Estimates for ideal, clean interfaces

ML-estimated r2SCAN+rVV10 run on PdCoO2(0001) with a TiAl3(001) overlayer finished: ideal work of separation = 5.62 J m-2
ML-estimated r2SCAN+rVV10 run on Nb3Te(111) with a Pm(0001) overlayer finished: ideal work of separation = 2.88 J m-2
ML-estimated r2SCAN+rVV10 run on AuBr(001) with a TeO2(101) overlayer finished: ideal work of separation = 0.2 J m-2
ML-estimated r2SCAN+rVV10 run on Sn(100) on an Al-terminated 211 MAX-type Ta2AlC(0001) substrate (remark: this method has passed no lab check, and failed one on pairs that react) finished: ideal work of separation = 1.82 J m-2
ML-estimated r2SCAN+rVV10 run on Cmcm TiSi2(001) on F-43m GaAs(110) (remark: this method failed a lab check: work of separation) finished: ideal work of separation = 1.09 J m-2
ML-estimated r2SCAN+rVV10 run on R-3m Bi(0001) on P21/m HfTe3(001) finished: ideal work of separation = 0.43 J m-2
ML-estimated r2SCAN+rVV10 run on ThIr5(10-10) with a Pt(110) overlayer finished: ideal work of separation = 4.6 J m-2
ML-estimated r2SCAN+rVV10 run on OsSb2(010) with a SnSe2(0001) overlayer finished: ideal work of separation = 0.32 J m-2
ML-estimated r2SCAN+rVV10 run on trigonal La2O3(0001) with a NiAl(110) overlayer (remark: this method failed a lab check: work of separation) finished: ideal work of separation = 1.02 J m-2
ML-estimated r2SCAN+rVV10 run on Pb2ZrTiO6(100) [perovskite (110)] with a SrMg(110) overlayer (remark: this method failed a lab check: work of separation) finished: ideal work of separation = 2.34 J m-2
ML-estimated r2SCAN+rVV10 run on Zn(10-10) with a Pt2Si(112) overlayer finished: ideal work of separation = 2.43 J m-2
ML-estimated r2SCAN+rVV10 run on Li(100) with a CuAu(101) overlayer finished: ideal work of separation = 2.22 J m-2